Machine-learning estimates, not calculations

| Compound | Theory | Remark | Work of separation [J/m²] |
|---|---|---|---|
| tetragonal Th2N2Te (103) with a bct In (101) overlayer | surrogate r²SCAN+rVV10 | this method failed a lab check: work of separation | 0.8 |
| K(110) on Ti-ended Ti2SC(0001) (211 MAX structure) | surrogate r²SCAN+rVV10 | this method has passed no lab check, and failed one on pairs that react | 0.84 |
| Pm-3m ScAl3(100) on I4/m Ga2Te5(121) | surrogate r²SCAN+rVV10 | this method failed a lab check: work of separation | 1.48 |
| trigonal SrMg2As2 (10-11) with an orthorhombic AlInN2 (110) [wurtzite (10-10)] overlayer | surrogate r²SCAN+rVV10 | - | 1.25 |